Surrogate-model predictions

α-quartz SiO2 (space group P3_221), copper–hydrogen complex (Cu_Si–H_i) by ML-hybrid DFT (HSE06) => pairing energy (Fermi energy at mid-gap, energy released on pairing) 3.65 eV
diamond cubic Si (space group Fd-3m), In on Si's site next to interstitial N by ML-predicted hybrid DFT (HSE06) => pairing energy (Fermi energy at mid-gap, energy released on pairing) 1.02 eV
zinc-blende InP (space group F-43m), Ga on P's site next to S on P's site by estimated hybrid DFT (HSE06) => pairing energy (Ga_P^{1+} + S_P^{1+} ⇌ (Ga_P–S_P)^{2+}, energy released on pairing) -0.09 eV
wurtzite AlN (space group P63mc), C on N's site next to Mn on Al's site by estimated hybrid DFT (HSE06) => pairing energy (C_N^{3+} + Mn_Al^{2+} ⇌ (C_N–Mn_Al)^{5+}, energy released on pairing) 0.26 eV
monoclinic ZrO2, indium–hydrogen complex (In_Zr–H_i) by ML-predicted hybrid DFT (HSE06) => pairing energy (In_Zr^{0} + H_i^{1+} ⇌ (In_Zr–H_i)^{1+}, energy released on pairing) 0.25 eV
4H-SiC (space group P6_3mc), tellurium–hydrogen complex (Te_C–H_i) by ML-estimated hybrid DFT (HSE06) => pairing energy (neutral pair from neutral constituents, energy released on pairing) 2.21 eV
beta-Si3N4, carbon–manganese complex (C_N–Mn_i) by ML-estimated hybrid DFT (HSE06) => pairing energy (C_N^{1-} + Mn_i^{1+} ⇌ (C_N–Mn_i)^{0}, energy released on pairing) 1.57 eV
wurtzite GaN, fluorine–hafnium complex (F_N–Hf_Ga) by ML-hybrid DFT (HSE06) => pairing energy (F_N^{0} + Hf_Ga^{1+} ⇌ (F_N–Hf_Ga)^{1+}, energy released on pairing) 0.52 eV
bixbyite In2O3 (space group Ia-3), manganese–sulfur complex (Mn_In–S_O) by surrogate hybrid DFT (HSE06) => pairing energy (Mn_In^{0} + S_O^{2+} ⇌ (Mn_In–S_O)^{2+}, energy released on pairing) 0.79 eV
α-SnO (space group P4/nmm), B on Sn's site next to interstitial Cr by estimated hybrid DFT (HSE06) => pairing energy (B_Sn^{1-} + Cr_i^{2+} ⇌ (B_Sn–Cr_i)^{1+}, energy released on pairing) 1.61 eV
C (space group Fd-3m), As on C's site next to interstitial Co by estimated hybrid DFT (HSE06) => pairing energy (neutral pair from neutral constituents, energy released on pairing) 2.36 eV
HfZrO4 (space group Pc), Hf on O's site next to Re on Hf's site, an ordered alloy by ML-hybrid DFT (HSE06) => pairing energy (Hf_O^{1+} + Re_Hf^{1+} ⇌ (Hf_O–Re_Hf)^{2+}, energy released on pairing) 2.01 eV
hexagonal BN, calcium–vacancy complex (Ca_B–V_N) by ML-hybrid DFT (HSE06) => pairing energy (Ca_B^{1-} + V_N^{0} ⇌ (Ca_B–V_N)^{1-}, energy released on pairing) 3.84 eV
monoclinic HfO2 (space group P21/c), Ca on Hf's site next to interstitial Na by estimated hybrid DFT (HSE06) => pairing energy (Ca_Hf^{0} + Na_i^{1+} ⇌ (Ca_Hf–Na_i)^{1+}, energy released on pairing) 0.25 eV
β-Ga2O3, strontium–lithium complex (Sr_Ga–Li_i) by ML-predicted hybrid DFT (HSE06) => pairing energy (Fermi energy at the conduction band edge, energy released on pairing) 0.6 eV
2H-WS2 (space group P63/mmc), Te on S's site next to Ti on W's site by ML-estimated hybrid DFT (HSE06) => pairing energy (Te_S^{0} + Ti_W^{0} ⇌ (Te_S–Ti_W)^{0}, energy released on pairing) 0.28 eV